Predictions of a model fitted to DFT for materials that may not exist (not calculations)

When CoGaHg<sub>2</sub>S<sub>4</sub> [Pmn2<sub>1</sub>, No. 31] is calculated with ML-r2SCAN meta-GGA, the ion-clamped dielectric constant (r²SCAN) is 8.7. When ZnSe(001) with a PdSi overlayer is calculated with ML-r2SCAN with HSE06 band edges (remark: this method failed a lab check), the electron barrier height is 1.10 eV. We ran an ML model of a dielectric-dependent hybrid with spin–orbit coupling on β-(In<sub>0.25</sub>Ga<sub>0.75</sub>)<sub>2</sub>O<sub>3</sub>/β-Al<sub>0.75</sub>In<sub>0.25</sub>GaO<sub>3</sub>, coherently strained to (010)-oriented β-Al<sub>0.25</sub>Ga<sub>1.75</sub>O<sub>3</sub> (remark: this method failed a lab check) and found that its valence band offset of β-In<sub>0.5</sub>Ga<sub>1.5</sub>O<sub>3</sub> with respect to β-Al<sub>0.75</sub>In<sub>0.25</sub>GaO<sub>3</sub> is 0.03 eV. We ran ML-r2SCAN+rVV10 on C<sub>6</sub>H<sub>6</sub>CrN<sub>4</sub>S<sub>2</sub> [P2<sub>1</sub>, No. 4] (remark: without LO-TO splitting) and found that its highest-frequency Γ mode without LO–TO splitting is 3386 cm-1.